Formula & Space group & Method & Predicted electronic band gap [eV] \\
\hline
Ca₂Ni₁₂Sb₇ & P3̄, trigonal & ML-r2SCAN meta-GGA & 0.00 \\
SrCaBi6 & P4/mmm & ML-r²SCAN+rVV10 & 0.00 \\